formula	functional	remark	formation energy E_f [eV/atom]
amorphous Zr57Ta27Ni16	ML-r2SCAN	a learned potential made the glass	0.0
non-crystalline W59Al15Ni11Mo15	ML-r2SCAN	a learned potential made the glass	0.2